C$_{14}$Li$_{12}$Cl$_{2}$O$_{2}$ (space group P$\bar{1}$) by ML-r2SCAN+rVV10 → mean electron effective mass 1.69 electron masses
ZnCu3Cl24F48 (space group P1) by ML-r²SCAN → plasma frequency 0.32 eV
Pr$_{4}$Ni$_{25}$ (space group R$\bar{3}$m) by ML-r²SCAN → formation energy -0.15 eV per atom
monoclinic NbSb$_{2}$(20$\bar{1}$)/trigonal GeO$_{2}$(10$\bar{1}$0) interface by ML-r2SCAN+rVV10 (remark: this method failed a lab check) → work of separation 1.57 J/m²
PtPb$_{4}$/GaSb(100) interface by ML-r²SCAN → interface energy 0.46 J/m²
melt-quenched amorphous ZnO–HfO$_{2}$–GeO$_{2}$ (54 mol% ZnO, 23 mol% HfO$_{2}$, 23 mol% GeO$_{2}$) by ML-r²SCAN (remark: a learned potential made the glass) → static dielectric constant 13.5
Th$_{8}$Pa$_{4}$Ag$_{3}$As$_{8}$Au (space group P4/mbm) by ML-r2SCAN+rVV10 → plasma frequency 2.44 eV
amorphous Ge27Sb6Se38Te29 by ML-r2SCAN with HSE06's shift (remark: a learned potential made the glass; this method failed a lab check) → estimated Tauc gap 0.96 eV
melt-quenched amorphous Ge$_{33}$Te$_{30}$S$_{28}$Ga$_{9}$ by ML-r2SCAN+rVV10 (remark: a learned potential made the glass) → formation energy -0.17 eV/atom
Hf$_{7}$U$_{2}$Pa$_{2}$SnP$_{11}$ (space group P3m1) by ML-r2SCAN, quasi-harmonic to first order → mean linear thermal expansion at 300 K by r2SCAN 7.9 10⁻⁶/K
Nb4BAs3 (space group P63/mmc), (20-23) surface by ML-RPBE → adsorption energy of O by RPBE -1.58 eV
Ba1 P6 Th5 (space group P3̄m1) by ML-HSE06 → formation energy -1.64 eV per atom
ScGa$_{3}$/GaN(0001) interface by ML-r²SCAN → interface energy 0.47 J/m²
Ho$_{2}$BiO$_{2}$ (space group P$\bar{4}$m2) by ML-r²SCAN (remark: 4f levels left out) → estimated band gap 0.00 eV
CoSi/AlN(10$\bar{1}$0) interface by ML-r²SCAN → interface energy 2.66 J/m²
Na7Sb(SO4)6 (space group R-3) by ML-r²SCAN → static dielectric constant 7.1